- β-AlIn0.25Ga0.75O3/β-AlIn0.5Ga0.5O3 on β-Ga2O3(010): an ML model of a dielectric-dependent hybrid+SOC (remark: this method failed a lab check) band offset VBM(β-AlIn₀.₂₅Ga₀.₇₅O₃) − VBM(β-AlIn₀.₅Ga₀.₅O₃) -0.03 eV
- SrSnO₃/SrGeO₃ interface on a (001) SrTiO₃ substrate: an ML model of a dielectric-dependent hybrid+SOC (remark: this method failed a lab check) band offset VBM(SrSnO₃) − VBM(SrGeO₃) -0.80 eV
- Y₀.₅Bi₀.₅GaO₃/Ba₀.₅Sr₀.₅TiO₃ interface on a (001) CaZrO₃ substrate: an ML model of a dielectric-dependent hybrid+SOC (remark: this method failed a lab check) band offset VBM(Y₀.₅Bi₀.₅GaO₃) − VBM(Ba₀.₅Sr₀.₅TiO₃) 0.48 eV
- AgNbO₃/BaZr₀.₇₅Sn₀.₂₅O₃ interface on a (001) BaHf₀.₂₅Ti₀.₇₅O₃ substrate: an ML model of a dielectric-dependent hybrid+SOC (remark: this method failed a lab check) band offset VBM(AgNbO₃) − VBM(BaZr₀.₇₅Sn₀.₂₅O₃) 1.16 eV
- PbTiO3/AgNbO3 on Ba0.5Pb0.5Sn0.5Ti0.5O3(001): an ML model of a dielectric-dependent hybrid+SOC (remark: this method failed a lab check) band offset VBM(PbTiO₃) − VBM(AgNbO₃) 0.25 eV
- β-Al0.75In0.25GaO3/β-Al1.5Ga0.5O3 on β-Al0.5In0.25Ga1.25O3(001): an ML model of a dielectric-dependent hybrid+SOC (remark: this method failed a lab check) band offset VBM(β-Al₀.₇₅In₀.₂₅GaO₃) − VBM(β-Al₁.₅Ga₀.₅O₃) 0.26 eV
- CaZrO₃/BiGaO₃ interface on a (001) SrTiO₃ substrate: an ML model of a dielectric-dependent hybrid+SOC (remark: this method failed a lab check) band offset VBM(CaZrO₃) − VBM(BiGaO₃) -1.35 eV
- LaScO₃/PbZr₀.₇₅Hf₀.₂₅O₃ interface on a (001) Ba₀.₅Pb₀.₅HfO₃ substrate: an ML model of a dielectric-dependent hybrid+SOC (remark: this method failed a lab check) band offset VBM(LaScO₃) − VBM(PbZr₀.₇₅Hf₀.₂₅O₃) -0.75 eV
- CaSnO₃/KNb₀.₅Sb₀.₅O₃ interface on a (001) NdScO₃ substrate: an ML model of a dielectric-dependent hybrid+SOC (remark: this method failed a lab check) band offset VBM(CaSnO₃) − VBM(KNb₀.₅Sb₀.₅O₃) -0.41 eV
- β-(In₀.₂₅Ga₀.₇₅)₂O₃/β-AlScO₃ interface on a (001) β-Al₁.₅In₀.₂₅Ga₀.₂₅O₃ substrate: an ML model of a dielectric-dependent hybrid+SOC (remark: this method failed a lab check) band offset VBM(β-In₀.₅Ga₁.₅O₃) − VBM(β-AlScO₃) 0.30 eV
- Ba₀.₅Ca₀.₅TiO₃/KTaO₃ interface on a (001) LSAT substrate: an ML model of a dielectric-dependent hybrid+SOC (remark: this method failed a lab check) band offset VBM(Ba₀.₅Ca₀.₅TiO₃) − VBM(KTaO₃) 0.49 eV
- AgNbO₃/LaAl₀.₅Lu₀.₅O₃ interface on a (001) BaSn₀.₇₅Ge₀.₂₅O₃ substrate: an ML model of a dielectric-dependent hybrid+SOC (remark: this method failed a lab check) band offset VBM(AgNbO₃) − VBM(LaAl₀.₅Lu₀.₅O₃) 0.49 eV
- Ba₀.₅Sr₀.₅TiO₃/KSbO₃ interface on a (001) NdGaO₃ substrate: an ML model of a dielectric-dependent hybrid+SOC (remark: this method failed a lab check) band offset VBM(Ba₀.₅Sr₀.₅TiO₃) − VBM(KSbO₃) 0.82 eV
- Y0.5Bi0.5ScO3/NaSbO3 on CaTiO3(001): an ML model of a dielectric-dependent hybrid+SOC (remark: this method failed a lab check) band offset VBM(Y₀.₅Bi₀.₅ScO₃) − VBM(NaSbO₃) 2.09 eV
- β-Al₀.₅In₀.₂₅Ga₁.₂₅O₃/β-(Al₀.₆₂₅Ga₀.₃₇₅)₂O₃ interface on a (010) β-Al₀.₅Ga₁.₅O₃ substrate: an ML model of a dielectric-dependent hybrid+SOC (remark: this method failed a lab check) band offset VBM(β-Al₀.₅In₀.₂₅Ga₁.₂₅O₃) − VBM(β-Al₁.₂₅Ga₀.₇₅O₃) 0.19 eV
- SrSn₀.₇₅Ge₀.₂₅O₃/K₀.₅Ag₀.₅Ta₀.₇₅Sb₀.₂₅O₃ interface on a (001) SrTiO₃ substrate: an ML model of a dielectric-dependent hybrid+SOC (remark: this method failed a lab check) band offset VBM(SrSn₀.₇₅Ge₀.₂₅O₃) − VBM(K₀.₅Ag₀.₅Ta₀.₇₅Sb₀.₂₅O₃) -0.46 eV
- β-Al₀.₅In₀.₂₅Ga₁.₂₅O₃/β-(Al₀.₂₅Ga₀.₇₅)₂O₃ interface on a (010) β-Al₀.₇₅Ga₁.₂₅O₃ substrate: an ML model of a dielectric-dependent hybrid+SOC (remark: this method failed a lab check) band offset VBM(β-Al₀.₅In₀.₂₅Ga₁.₂₅O₃) − VBM(β-Al₀.₅Ga₁.₅O₃) 0.07 eV
- β-(Al₀.₃₇₅Ga₀.₆₂₅)₂O₃/β-Al₀.₇₅In₀.₂₅GaO₃ interface on a (010) β-AlIn₀.₂₅Ga₀.₇₅O₃ substrate: an ML model of a dielectric-dependent hybrid+SOC (remark: this method failed a lab check) band offset VBM(β-Al₀.₇₅Ga₁.₂₅O₃) − VBM(β-Al₀.₇₅In₀.₂₅GaO₃) 0.00 eV
- β-Al0.75In0.5Ga0.75O3/β-Al0.75Ga1.25O3 on β-Al0.25In0.25Ga1.5O3(−201): an ML model of a dielectric-dependent hybrid+SOC (remark: this method failed a lab check) band offset VBM(β-Al₀.₇₅In₀.₅Ga₀.₇₅O₃) − VBM(β-Al₀.₇₅Ga₁.₂₅O₃) 0.32 eV
- β-Al0.25In0.5Ga1.25O3/β-AlIn0.25Ga0.75O3 on β-In0.5Ga1.5O3(−201): an ML model of a dielectric-dependent hybrid+SOC (remark: this method failed a lab check) band offset VBM(β-Al₀.₂₅In₀.₅Ga₁.₂₅O₃) − VBM(β-AlIn₀.₂₅Ga₀.₇₅O₃) 0.32 eV
- PbTiO3/PbHfO3 on NaSbO3(001): an ML model of a dielectric-dependent hybrid+SOC (remark: this method failed a lab check) band offset VBM(PbTiO₃) − VBM(PbHfO₃) 0.31 eV
- Ba₀.₅Pb₀.₅Zr₀.₅Hf₀.₅O₃/Sr₀.₅Pb₀.₅HfO₃ interface on a (001) KTaO₃ substrate: an ML model of a dielectric-dependent hybrid+SOC (remark: this method failed a lab check) band offset VBM(Ba₀.₅Pb₀.₅Zr₀.₅Hf₀.₅O₃) − VBM(Sr₀.₅Pb₀.₅HfO₃) -0.20 eV
- K₀.₅Ag₀.₅NbO₃/NaNbO₃ interface on a (001) KTaO₃ substrate: an ML model of a dielectric-dependent hybrid+SOC (remark: this method failed a lab check) band offset VBM(K₀.₅Ag₀.₅NbO₃) − VBM(NaNbO₃) 0.26 eV
- Ba0.5Pb0.5Hf0.25Ti0.75O3/K0.5Ag0.5TaO3 on PbHfO3(001): an ML model of a dielectric-dependent hybrid+SOC (remark: this method failed a lab check) band offset VBM(Ba₀.₅Pb₀.₅Hf₀.₂₅Ti₀.₇₅O₃) − VBM(K₀.₅Ag₀.₅TaO₃) 0.36 eV
- β-(In₀.₂₅Ga₀.₇₅)₂O₃/β-(Al₀.₁₂₅Ga₀.₈₇₅)₂O₃ interface on a (010) β-Al₀.₂₅Ga₁.₇₅O₃ substrate: an ML model of a dielectric-dependent hybrid+SOC (remark: this method failed a lab check) band offset VBM(β-In₀.₅Ga₁.₅O₃) − VBM(β-Al₀.₂₅Ga₁.₇₅O₃) 0.04 eV
- BaHf₀.₇₅Ti₀.₂₅O₃/LaAl₀.₂₅Lu₀.₇₅O₃ interface on a (001) KTaO₃ substrate: an ML model of a dielectric-dependent hybrid+SOC (remark: this method failed a lab check) band offset VBM(BaHf₀.₇₅Ti₀.₂₅O₃) − VBM(LaAl₀.₂₅Lu₀.₇₅O₃) -0.75 eV
- Ba₀.₅Ca₀.₅Zr₀.₇₅Sn₀.₂₅O₃/CaSnO₃ interface on a (001) SrTiO₃ substrate: an ML model of a dielectric-dependent hybrid+SOC (remark: this method failed a lab check) band offset VBM(Ba₀.₅Ca₀.₅Zr₀.₇₅Sn₀.₂₅O₃) − VBM(CaSnO₃) 0.27 eV
- K₀.₅Ag₀.₅NbO₃/KNbO₃ interface on a (001) LaScO₃ substrate: an ML model of a dielectric-dependent hybrid+SOC (remark: this method failed a lab check) band offset VBM(K₀.₅Ag₀.₅NbO₃) − VBM(KNbO₃) 0.16 eV
- Ba₀.₅Ca₀.₅Hf₀.₂₅Sn₀.₇₅O₃/SrGeO₃ interface on a (001) NdScO₃ substrate: an ML model of a dielectric-dependent hybrid+SOC (remark: this method failed a lab check) band offset VBM(Ba₀.₅Ca₀.₅Hf₀.₂₅Sn₀.₇₅O₃) − VBM(SrGeO₃) -0.81 eV
- β-(In₀.₂₅Ga₀.₇₅)₂O₃/β-(In₀.₁₂₅Ga₀.₈₇₅)₂O₃ interface on a (2̄01) β-Al₁.₂₅In₀.₂₅Ga₀.₅O₃ substrate: an ML model of a dielectric-dependent hybrid+SOC (remark: this method failed a lab check) band offset VBM(β-In₀.₅Ga₁.₅O₃) − VBM(β-In₀.₂₅Ga₁.₇₅O₃) 0.19 eV
- PbZr0.25Ti0.75O3/LaScO3 on SrHfO3(001): an ML model of a dielectric-dependent hybrid+SOC (remark: this method failed a lab check) band offset VBM(PbZr₀.₂₅Ti₀.₇₅O₃) − VBM(LaScO₃) 0.99 eV